Estimates, from a fitted model

Each compound, then its ML-estimated χ [electron volts]
Ar₀.₉₈Sn₀.₀₂ = 0.21
germanium monoxide = 3.7
osmium tetrabromide = 5.1
Ag₁.₉₉Se₀.₇Te₀.₃ = 4.1
BaSi₁.₉₈N₀.₀₂ = 3.1
ScAgS2 = 3.7
Al₂SnSe₅ = 4.3
Cs₂LaI₅ = 2.0
CsLi₂P = 1.4
Zn₁.₈Sn₀.₂N₂ = 3.9
SnCICl₃F₆ = 4.5
SnH₅CN₂O₃ = 2.8
H₆GeCI₃N = 3.8
K₀.₃Na₀.₇Cl = 0.72
carbon diselenide = 3.2
CsCo = 2.2
K₂BaOsI₂Br₆ = 4.1
B₀.₉Al₀.₁Sb = 4.2
In₂GaN₃ = 4.5
SnH5CS2O3 = 3.1
RhBi2Se2BrI4 (P-1) = 4.2
Rb0.9Ag0.1Cl = 0.74